Predictions of a model fitted to DFT for known or invented materials:

crystal, space group, method, permittivity at 633 nm (ε2)
AgHfPd, P4/nmm, ML-r²SCAN, 15
Lu2PtSi2, C2/m, ML-r²SCAN, 16
Co₁₂Ta₂₂V₁₁Y₃, #143, ML-r²SCAN, 29
NbTi₇, #225, ML-r²SCAN, 18
Sc4CuGaLi2, R-3m, ML-r²SCAN, 14
In₇Mo₄O₁₂Sc, #12, ML-r²SCAN, 8
MgPdRhTi, #216, ML-r²SCAN, 16
InSc2S3, P-3m1, ML-r²SCAN, 5
CuIn₄, #87, ML-r²SCAN, 18
TiNbPd4, Pmmm, ML-r²SCAN, 23
AgIr₅Si₄, #123, ML-r²SCAN, 15
Mg₂P, #189, ML-r²SCAN, 14
AgPd₄Y₃, #47, ML-r²SCAN, 11
Ba4MgRh2Fe, P-6m2, ML-r2SCAN+rVV10, 13
InRhS₃Te, #59, ML-r2SCAN+U, 10
Hf20SnGe3B8, R-3m, ML-r²SCAN, 18